Q: What does ML-r²SCAN+D3 give for melt-quenched amorphous Al–As–Sb–Se (11 at.% Al, 18 at.% As, 43 at.% Sb and 28 at.% Se) (remark: a learned potential made the glass)?
A: The formation energy is -0.20 eV/atom.

Task: estimate the ML-r²SCAN+D3 result for melt-quenched amorphous As–Se (39 at.% As and 61 at.% Se) (remark: a learned potential made the glass).
Answer: formation energy -0.02 eV/atom